formula	system	functional	E_vac − E_VBM [eV]
thortveitite-type ytterbium disilicate(010) surface	from the bulk band edges	ML-r²SCAN	5.97